Properties predicted by machine learning for materials that may not exist

At the ML-r2SCAN+rVV10 level, HgF2(100)/GaBO3(10-11) shows an interface dipole of 0.1 eV.
According to ML-r2SCAN, Bi4Ca2Co3 in Ibam has an interband ε2 (2 eV) of 18.